Neural-network predictions

glassy La2O3–BaO (49.3 mol% La2O3, 50.7 mol% BaO) by ML-r²SCAN with HSE06's shift (remark: a learned potential made the glass; this method failed a lab check) → refractive index at 633 nm 2.020
amorphous Si74P14Ti12 oxide by ML-r²SCAN with HSE06's shift (remark: a learned potential made the glass; this method failed a lab check) → refractive index at 633 nm 1.543
amorphous W53Ba24Al17P6 oxide by ML-r²SCAN with HSE06's shift (remark: a learned potential made the glass; this method failed a lab check) → refractive index at 633 nm 1.782
amorphous Zn55Ge34Al11 oxide by ML-r²SCAN with HSE06's shift (remark: a learned potential made the glass; this method failed a lab check) → refractive index at 633 nm 1.858
La40.4Zr4.5O26.5N28.7 glass by ML-r²SCAN with HSE06's shift (remark: a learned potential made the glass; this method failed a lab check) → refractive index at 633 nm 2.479
glassy In2O3–TeO2 (52.7 mol% In2O3, 47.3 mol% TeO2) by ML-r²SCAN with HSE06's shift (remark: a learned potential made the glass; this method failed a lab check) → refractive index at 633 nm 2.116
amorphous Te40B24Y22Nb14 oxide by ML-r²SCAN with HSE06's shift (remark: a learned potential made the glass; this method failed a lab check) → refractive index at 633 nm 1.993
amorphous Ni97Ti3 oxide by ML-r²SCAN with HSE06's shift (remark: a learned potential made the glass; this method failed a lab check) → refractive index at 633 nm 2.052
glassy Y2O3–ZrO2 (58.7 mol% Y2O3, 41.3 mol% ZrO2) by ML-r²SCAN with HSE06's shift (remark: a learned potential made the glass; this method failed a lab check) → refractive index at 633 nm 2.034
amorphous Hf72Al16Ti12 oxide by ML-r²SCAN with HSE06's shift (remark: a learned potential made the glass; this method failed a lab check) → refractive index at 633 nm 2.078
amorphous Si85Mg15 oxynitride with 21% N by ML-r²SCAN with HSE06's shift (remark: a learned potential made the glass; this method failed a lab check) → refractive index at 633 nm 1.617
melt-quenched amorphous Hf59C34Zn7 (ρ = 2.736 g/cm³) by ML-r²SCAN with HSE06's shift (remark: a learned potential made the glass; this method failed a lab check) → refractive index at 633 nm 2.72
glassy HfO2-TiO2-ZrO2-SiO2 (molar ratio 73:14:8:5) by ML-r²SCAN with HSE06's shift (remark: a learned potential made the glass; this method failed a lab check) → refractive index at 633 nm 2.113
glassy MgO–HfO2–La2O3 (47.5 mol% MgO, 42 mol% HfO2, 10.5 mol% La2O3) by ML-r²SCAN with HSE06's shift (remark: a learned potential made the glass; this method failed a lab check) → refractive index at 633 nm 1.950
amorphous Ni36B36Al28 oxide by ML-r²SCAN with HSE06's shift (remark: a learned potential made the glass; this method failed a lab check) → refractive index at 633 nm 1.710
glassy Hf0.72Mg0.18Al0.1O0.62N0.76 by ML-r²SCAN with HSE06's shift (remark: a learned potential made the glass; this method failed a lab check) → refractive index at 633 nm 2.390
glassy La2O3-TiO2-Nb2O5 (molar ratio 73.5:23:3.5) by ML-r²SCAN with HSE06's shift (remark: a learned potential made the glass; this method failed a lab check) → refractive index at 633 nm 2.099
glassy In2O3–SnO2–SiO2–WO3 (31.6 mol% In2O3, 51.3 mol% SnO2, 11.8 mol% SiO2, 5.3 mol% WO3) by ML-r²SCAN with HSE06's shift (remark: a learned potential made the glass; this method failed a lab check) → refractive index at 633 nm 2.034
glassy P41N39Si20 (ρ = 2.473 g/cm³) by ML-r²SCAN with HSE06's shift (remark: a learned potential made the glass; this method failed a lab check) → refractive index at 633 nm 2.514
amorphous Pb44Sn34Hf22 oxide by ML-r²SCAN with HSE06's shift (remark: a learned potential made the glass; this method failed a lab check) → refractive index at 633 nm 2.188
amorphous Fe67Al27P6 oxide by ML-r²SCAN with HSE06's shift (remark: a learned potential made the glass; this method failed a lab check) → refractive index at 633 nm 1.925
amorphous Y72Ti20W8 oxide by ML-r²SCAN with HSE06's shift (remark: a learned potential made the glass; this method failed a lab check) → refractive index at 633 nm 2.066
amorphous Ca62Y33Sr5 oxide by ML-r²SCAN with HSE06's shift (remark: a learned potential made the glass; this method failed a lab check) → refractive index at 633 nm 1.898
glassy Si33C32N24W11 (ρ = 2.899 g/cm³) by ML-r²SCAN with HSE06's shift (remark: a learned potential made the glass; this method failed a lab check) → refractive index at 633 nm 2.75